## InP/In₀.₁₂₅Ga₀.₈₇₅As₀.₁₂₅Sb₀.₈₇₅ heterojunction on a (001) InP substrate
ML-HSE06 + SOC results
remark: this method failed a lab check
barrier height for holes going from InP to In₀.₁₂₅Ga₀.₈₇₅As₀.₁₂₅Sb₀.₈₇₅: -1.2 eV

## Sr₂OsBr₇ in No. 12
ML-DFT-r2SCAN results
enthalpy of formation: -1.5 eV/atom

## Li₂BePbSi₄O₁₂ in No. 13, (11-1)-oriented surface
ML-DFT-r2SCAN results
VBM depth below vacuum: 6.9 eV

## a-In₀.₈Sc₀.₂O₁.₅ gate dielectric on GaN
ML-r2SCAN with hybrid band edges results
remark: a learned potential made the glass; this method failed a lab check
electron tunneling barrier: -1.2 eV

## film of TiN(001) on HfO₂(001) (baddeleyite type)
ML-r2SCAN+rVV10 with HSE06 band edges results
Schottky barrier Φn: 1.2 eV

## NiSnF₆·6H₂O in No. 148
ML-r2SCAN+U+rVV10 results
enthalpy of formation: -1.6 eV/atom

## C-doped Al at 650 K
ML-DFT-r2SCAN results
grain-boundary segregation free energy ΔG_seg: -0.5 eV

## crystalline WZrC₂/a-HfO₂ gate stack, interfacial oxygen 2 nm⁻²
ML-DFT-r2SCAN results
remark: a learned potential made the glass
unrelaxed interfacial separation energy per unit area: 3.4 J/m^2